Estimates, from a fitted model

For each compound: ML-estimated volume per atom [Å³]; ML-estimated Debye temperature [K]; ML-estimated isotropic shear modulus [GPa]
Ru₂H₃C₂F₅, 12.0 241 10.2
Ce₆Sb₁₇Nd₆, 29 205 32.4
K3SmTi3Br3O4, 20 263 26.7
NdCr₂, 18.8 228 23.3
Sm₂Pb₂O₇, 14.1 376 71
Y₂NbCr₀.₉Co₀.₁O₇, 11.8 535 87
K₉AlGa₃As₆P, 30 215 11.9
CoP0.9Si0.1, 11.8 560 102